Properties predicted by machine learning for possibly hypothetical materials:

| formula | space group | system | method | result |
|---|---|---|---|---|
| Hf2Rh3In2 | R3m | (11-20) surface | ML-r²SCAN | γ_surf 1.66 J/m^2 |
| La₆Zn₆In₄CoAu | P2/m, monoclinic | - | ML-r²SCAN | estimated VBM–CBM gap 0.00 eV |